compound; symmetry; case; method; lattice thermal conductivity κ_pure of isotopically pure material [W/m·K]
monoclinic copper(II) chloroaluminate; #14; at 300 kelvin; ML-r²SCAN+U+rVV10; 0.65